Crystal, Symmetry, Theory, Remark, Highest-frequency Γ mode without LO–TO splitting [cm⁻¹]
Li5Sn2SbSe3, Pnma, ML-r2SCAN+rVV10, without LO-TO splitting, 399
Ca6TeS5, "C2/m, monoclinic", ML-r2SCAN+rVV10, without LO-TO splitting, 295
Lu6BiSIO15, "P1, triclinic", ML-r2SCAN, without LO-TO splitting, 904
C7H8BrNO, "P-1, triclinic", ML-HSE06, without LO-TO splitting, 3249